| compound | space group | system | method | remark | E(-1/0) - E_VBM [eV] |
|---|---|---|---|---|---|
| Al2O3 | #12 | C-on-O substitution | ML-hybrid DFT (HSE06) | further charges may be stable | 3.83 |
| ordered Ba1.5Sr1.5InRhO6 | #2 | K-on-Ba substitution | ML-hybrid DFT (HSE06) | further charges may be stable | 0.40 |
| CsAsSe2 | #61 | Ge-on-As substitution | ML-hybrid DFT (HSE06) | further charges may be stable | 0.79 |
| KCdAlP2 | P2/m | P vacancy | ML-hybrid DFT (HSE06) | further charges may be stable | 1.49 |